# Values estimated by a neural network for materials that may not exist (not calculations)

CaCuSn (space group P63mc), neutral Cu vacancy (V_Cu), Cu-rich chemical potentials
functional: ML-r2SCAN
formation energy E_f: 0.55 eV